Rough figures, taken from calculations and perturbed at random.

In approximate HSE06, the transition level ε(0/-) measured from the VBM associated with the (B(Ga)–Be(Ga)) defect complex in wurtzite GaN (P6_3mc, no. 186) is 0.74 eV.
We consider Fe on Ga's site next to Zr on Ga's site in beta-Ga2O3 (C2/m), for which the approximate HSE06 pairing energy (positive means attraction) for neutral pair from neutral constituents is about 1.32 eV.
The approximate HSE06 functional places the pairing energy (positive means attraction) for (Ti(Si)–V(C)) (q = +2) formed from Ti(Si) (q = 0) + V(C) (q = +2) for Ti on Si's site next to a vacancy of C in 4H-SiC (P63mc) at about 0.48 eV.
Property: CBO (InAs − Al0.75Ga0.25Sb); system: Al0.75Ga0.25Sb/InAs, strained to InAs (001); approximate HSE06 with spin–orbit coupling value: -1.43 eV.
The approximate r2SCAN+rVV10 with HSE06 band edges result for the CBO (BaB2O4 − Sb2Te3) of BaB2O4(11-20)/Sb2Te3(0001) is about 4.15 eV.
Next is monolayer WSeS stacked on monolayer In2Se3-oct, where approximate r2SCAN+rVV10 with HSE06 band edges puts the CBO (WSeS − In2Se3-oct) at about 1.30 eV.
At the approximate HSE06 level, the pairing energy (positive means attraction) for neutral pair from neutral constituents for the (B(Si)–V(N)) defect complex in sinoite (Si2N2O) (remark: B_Si–v_N can rearrange into a lower defect; v_N(0) can rearrange into a lower defect; v_N can rearrange into a lower defect) is about 4.79 eV.
Entry for In0.5Ga0.5As/Hg0.5Cd0.5S, strained to In0.5Ga0.5As (110) (remark: this method failed a lab check: barrier for electrons): approximate HSE06 with spin–orbit coupling CBO (Hg0.5Cd0.5S − In0.5Ga0.5As) = -0.6 eV.
For the interface between Hf5Sn3 and 3C-SiC(001) (remark: this method failed its lab check), the φ_Bn at the approximate r2SCAN with HSE06 band edges level of theory is 0.72 eV.
Approximate HSE06 pairing energy (positive means attraction) for neutral pair from neutral constituents for the (Mg(Zr)–F(i)) defect complex in monoclinic ZrO2 (P2_1/c, no. 14) (remark: Mg_Zr–F_i(-1) can rearrange into a lower defect; Mg_Zr–F_i can rearrange into a lower defect; the host may rearrange around F_i(0); F_i can rearrange into a lower defect): about 0.3 eV.
Property: energy of the lowest-lying structure found with net charge +3 and pair distance 3.61 Å, referenced to the closest pair; system: Nb on Zr's site next to a vacancy of O in monoclinic ZrO2 (P21/c); approximate r2SCAN value: 0.1 eV.
In approximate r2SCAN, the E(impurity in GaP) − E(impurity in Si) associated with the GaP/Si(001) interface containing Li interstitials (areal density 1.69 × 10¹⁴ cm⁻²) is about 0.37 eV.
The short answer is that the approximate r2SCAN pairing energy (positive means attraction) for (C(Al)–Y(Al)) (q = -3) formed from C(Al) (q = -3) + Y(Al) (q = 0) for C on Al's site next to Y on Al's site in α-Al2O3 (R-3c) (remark: C_Al–Y_Al(-3) can rearrange into a lower defect; C_Al–Y_Al(-3) is lower with its parts further apart; C_Al–Y_Al(-3) has rearranged away from the named sites; the host may rearrange around C_Al(-3)) is 0.08 eV.
What does approximate HSE06 give for the pairing energy (positive means attraction) for neutral pair from neutral constituents of the (As(C)–Sn(C)) defect complex in C (Fd-3m, no. 227) (remark: As_C–Sn_C(0) may not be converged)? -2.2 eV.
The entry for the (O(C)–P(Si)) defect complex in β-SiC records the approximate HSE06 transition level ε(2+/+) measured from the VBM as about 0.8 eV.
The short answer is that the approximate HSE06 pairing energy (positive means attraction) for neutral pair from neutral constituents for the (Al(Ge)–P(Ge)) defect complex in Ge-I is 1.74 eV.
In this work, the segregation energy from bulk In0.5Ga0.5P for Bi substituting for As or P at the In0.5Ga0.5P/GaAs(001) interface (areal density 0.78 × 10¹⁴ cm⁻²) at the approximate r2SCAN level is -0.12 eV.
With approximate r2SCAN, the segregation energy from bulk GaAs for the GaAs/Ge(001) interface containing Na interstitials (areal density 1.55 × 10¹⁴ cm⁻²) is about -0.18 eV.
